| crystal | space group | method | γ_surf [J m-2] |
|---|---|---|---|
| orthorhombic VFe6Si (001) | Cmmm | ML-r²SCAN | 2.38 |